calcium pyrotantalate (110) (Fd-3m)/germanium (100) (Fd-3m) interface, lattice match 4 by ML-r2SCAN+rVV10 with HSE06 band edges => VBO (film − the substrate) -2.65 eV
RhNiCaO4 [I-42m] by ML-DFT-HSE06 => predicted VBM–CBM gap 0.13 eV
ScRh3 on AlN(10-10) by ML-r2SCAN with HSE06 band edges (remark: this method failed a lab check) => electron Schottky barrier 2.80 eV
Pb6Nb4Zr3C4O36 [Pna21] by ML-DFT-r2SCAN => hole effective mass mh* 7.5 m_0
amorphous Se0.51Ga0.37Ge0.12 by ML-r2SCAN with HSE06's shift (remark: a learned potential made the glass; this method failed a lab check) => predicted Tauc gap 1.35 eV
SnVO3F [Pca21] by ML-DFT-HSE06 => predicted VBM–CBM gap 2.35 eV
LiAc(CN2)2 [P21/m], at 300 K by ML-DFT-r2SCAN => isotope-pure lattice thermal conductivity (LTC) 3.9 W m-1 K-1
Cs2LiRhC6N6 [P21/c] by ML-DFT-r2SCAN => r2SCAN electronic dielectric constant 2.40
SnLa3O [Pm-3m] by ML-DFT-r2SCAN => electrical resistivity at 300 K 38.2 μΩ·cm
Mn2Pd6B [Fm-3m], Pd and Mn on each other's sites, charge: 0 by ML-DFT-r2SCAN => formation energy of a close antisite pair 1.24 eV
Ta6S (10-1) (C2/c) contact on indium oxide (110) (Ia-3) by ML-r2SCAN+rVV10 with HSE06 band edges (remark: this method failed a lab check) => electron Schottky barrier -0.49 eV
CsAgBa2S4 [I-4], (100) slab by ML-DFT-r2SCAN => ionization potential (IP) 4.34 eV
LaSe2O8 [C2/m] by ML-r2SCAN+rVV10 => predicted VBM–CBM gap 0.56 eV
Cu2Se5 [P212121], (101) slab, from the bulk band edges by ML-r2SCAN+rVV10 => ionization potential (IP) 5.11 eV
Cu2NiN [P4/mmm] by ML-DFT-r2SCAN => B0 172 GPa
Mo2BeO7 [P21] by ML-DFT-r2SCAN => ε(0) 6.04
RhPTe [Pbca], phosphorus interstitial (P_{i}) by ML-DFT-HSE06 (remark: further charges may be stable) => ε(0/+) − Ev 0.65 eV
Sc5O5N [Cm], (010) slab by ML-DFT-r2SCAN => work function Φ 2.03 eV
KC2N7O6 [P-1], (100) slab, from the bulk band edges by ML-DFT-r2SCAN => ionization potential (IP) 7.62 eV
FeO2 [P21] by ML-r2SCAN+rVV10 => elastic shear modulus 64 GPa
amorphous Zn0.5Hf0.5O1.09N0.27/InGaSb2 by ML-r2SCAN with hybrid band edges (remark: a learned potential made the glass; this method failed a lab check) => electron tunneling barrier 1.94 eV
PbTiO3/Ba0.5Sr0.5Hf0.25Ti0.75O3 on NdGaO3(001) by an ML model of a dielectric-dependent hybrid+SOC (remark: this method failed a lab check) => VBO (first layer − the second layer) 1.22 eV
CsAsPbSO6 [P21/c] by ML-DFT-r2SCAN (remark: without LO-TO splitting) => highest-frequency Γ mode without LO–TO splitting 1133 cm-1
La2AsN [F-43m], (311) slab by ML-r2SCAN+D4 => ionization potential (IP) 2.76 eV
RuBaLaO4 [Pbam] by ML-DFT-r2SCAN => formation energy -2.55 eV/atom
gallium phosphide (100) (F-43m) covered by InGa3N4 (010) (Cm) [wurtzite (11-20)] by ML-r2SCAN+rVV10 (remark: this method failed a lab check) => work per unit area to separate the interface into two free surfaces 1.84 J m⁻²
Cs4AsOsPbO10 [P-1] by ML-r2SCAN+rVV10, quasi-harmonic to first order => mean linear thermal expansion coefficient at 300 K from r2SCAN 20.5 10⁻⁶/K
Fddd TiSi2(010) on P42/nmc ZrO2(100), fit 2 by ML-r2SCAN+rVV10 (remark: this method failed a lab check) => work per unit area to separate the interface into two free surfaces 1.49 J m⁻²
CdMg2Te3 [Cc] by ML-DFT-HSE06 => optical permittivity ε_opt 5.58
platinum ditelluride–ML tin monosulfide interface by ML-r2SCAN+rVV10 with HSE06 band edges (remark: this method failed a lab check) => electron Schottky barrier 1.15 eV
KH4As3O [I4/mcm] by ML-r2SCAN+rVV10 => hole effective mass mh* 1.13 m_0
Y20La10H18N18O9 [P-42m] by ML-r2SCAN+rVV10 => hole effective mass mh* 1.27 m_0